Surrogate-model predictions

We ran estimated r²SCAN+rVV10 on K (110) on a Sr-terminated SrVO₃ (001) substrate (remark: this method has passed no lab check, and failed one on pairs that react) and found that its work of separation is 0.28 J/m².
When hexagonal Hf₃Al₃C₅ (0001) on orthorhombic PbO (100) is calculated with estimated r²SCAN+rVV10 (remark: this method failed a lab check: work of separation), the work of separation is 0.76 J/m².
When tetragonal In (101) on tetragonal CuInSe₂ (103) is calculated with estimated r²SCAN+rVV10 (remark: this method failed a lab check: work of separation), the work of separation is 0.92 J/m².
When C2/m Ni3Sn4(001) on Im-3m Na(100) is calculated with estimated r²SCAN+rVV10, the work of separation is 1.02 J/m².
When Pm-3n V3Ge(100) on P21/c Pd7Se2(10-1) is calculated with estimated r²SCAN+rVV10, the work of separation is 3.95 J/m².
When Pm-3m HoRh(110) on Pnma GdGaO3(110) is calculated with estimated r²SCAN+rVV10 (remark: this method failed a lab check: work of separation), the work of separation is 2.2 J/m².
When P42/nmc Nb4O5(101) on I4/mcm Hf2Ge(101) is calculated with estimated r²SCAN+rVV10, the work of separation is 3.24 J/m².
We ran estimated r²SCAN+rVV10 on Sb (0001) on a Li₂SiO₃ (100) substrate (remark: this method failed a lab check: a work of adhesion's change between two substrates) and found that its work of separation is 0.22 J/m².
When cubic RbBr (100) on trigonal CaZn₂As₂ (0001) is calculated with estimated r²SCAN+rVV10, the work of separation is 0.36 J/m².
We ran estimated r²SCAN+rVV10 on orthorhombic V₃B₄ (001) on hexagonal WB₂ (10-12) and found that its work of separation is 4.88 J/m².
When cubic Au (110) on tetragonal Ni₃P (100) is calculated with estimated r²SCAN+rVV10, the work of separation is 2.55 J/m².
When Cmc21 Gd3GaO6(110) on Fd-3m Ca2Nb2O7(110) is calculated with estimated r²SCAN+rVV10, the work of separation is 1.13 J/m².
When P213 RuGe(100) on Fd-3m Lu2Ti2O7(100) is calculated with estimated r²SCAN+rVV10, the work of separation is 0.96 J/m².
When Li (110) on a zinc blende-structured SiC (110) substrate is calculated with estimated r²SCAN+rVV10 (remark: this method failed its lab check), the work of separation is 2.27 J/m².
When P-3m1 CaZn2As2(10-11) on P-3m1 BaMg2As2(0001) is calculated with estimated r²SCAN+rVV10, the work of separation is 0.87 J/m².
We ran estimated r²SCAN+rVV10 on Pnma Sb2S3(100) on Pnma SrTa2O6(100) and found that its work of separation is 0.57 J/m².